Crystal; Space group; Method; Hole eff. mass [m_0]
SrGaInS4; P4/nbm; ML-r2SCAN; 1.19
NbHSe2; R3m; ML-r²SCAN+rVV10; 0.92
PdTe₆Br₂; P-1, #2; ML-r²SCAN+rVV10; 0.64
C₃₄H₂₂Sc₂S₆; P-1, #2; ML-r²SCAN+rVV10; 5.1
CaLa₂MoO₆; P2₁/c, #14; ML-r²SCAN+U; 8.8
MgAl₄Zn₂SiP₁₄; P2₁/c, #14; ML-r2SCAN; 0.72
Y₁₂BiTa₃O₂₈; P2, #3; ML-r2SCAN; 7.2
Ba₂InVO₆; Fm-3m, #225; ML-r2SCAN; 2.33
RbCoSbS₃; P-3m1, #164; ML-r²SCAN+rVV10; 2.60
K₂CsBiO₆; I4/mmm, #139; ML-r2SCAN; 6.0
MgIn2AlSb3Te; P21/m; ML-r²SCAN+rVV10; 0.43
Ba2AuAs; R-3m; ML-r²SCAN+rVV10; 2.96
Ti₂FePdGe₂; I-42d, #122; ML-r2SCAN; 2.64
Cs₄BiSbCl₁₂; I4₁/amd, #141; ML-r²SCAN+rVV10; 2.59
Rb2HINF13; P4mm; ML-r2SCAN; 20.6
H12C5N5O8; C2/c; ML-r²SCAN+rVV10; 14.8